Estimates, from a fitted model

For each compound: ML-estimated coefficient of thermal expansion [10⁻⁶/K]; ML-estimated enthalpy of formation [eV/atom]; ML-estimated bulk modulus [GPa]
Lu-Eu-Cd compound Lu$_{0.6}$Eu$_{0.4}$Cd$_{3}$ (#63): 20.1 -0.30 56
Sm$_{2}$SiO$_{5}$: 7.7 -3.68 110
V6Sn5: 11.9 -0.16 110
Zn0.3Ni1.7: 13.1 -0.12 170
Sm-Tm compound Sm$_{0.7}$Tm$_{0.3}$: 12.6 -0.04 40
Tb$_{2}$Sm$_{3}$Hf$_{2}$ReO$_{15}$: 7.4 -3.44 150
Ti-In-Fe compound TiInFe$_{2}$: 12.9 -0.19 140
Nd$_{2}$Ge$_{2}$O$_{7}$: 8.2 -2.90 130
RbGdCoSb$_{6}$O$_{16}$: 9.5 -1.90 100
YBe13: 8.9 -0.18 110
Cr$_{2}$O$_{6}$Se: 6.9 -1.67 190
Nd$_{7}$BP$_{2}$O$_{17}$: 9.4 -3.54 130
cobalt zinc oxide Co$_{0.66}$Zn$_{0.34}$O (#225): 12.3 -1.43 170
Sr$_{2}$Ca$_{6}$Fe$_{7}$CoO$_{20}$: 10.9 -2.45 140
Sr-Al-Au compound Sr$_{2}$Al$_{2.16}$Au$_{6.84}$: 15.8 -0.62 90
tantalum niobium boride Ta$_{0.4}$Nb$_{0.6}$B$_{1.99}$: 7.0 -0.72 300
TbAl3Sn3: 12.2 -0.31 60
MoOBr$_{2}$: 19.0 -1.19 27
sodium manganese nickel oxide Na$_{0.94}$Mn$_{0.19}$Ni$_{0.81}$O$_{2}$: 14.0 -1.55 110
niobium tantalum carbide Nb$_{0.2}$Ta$_{0.8}$C$_{0.94}$: 7.2 -0.75 340
erbium hafnium oxide Er$_{2}$Hf$_{2}$O$_{7}$: 8.4 -3.85 180
Ba3Eu4Ti4H6O20: 10.0 -2.90 90
CoSTi: 10.9 -1.01 150
cesium mercury iodide Cs$_{3}$HgI$_{5}$: 35.5 -1.33 10